ML estimates for possibly hypothetical materials.

Sc2Hf2O7 (space group #12) / ML-DFT (r2SCAN) (remark: without LO-TO splitting) / highest Γ-point phonon frequency: 869 cm⁻¹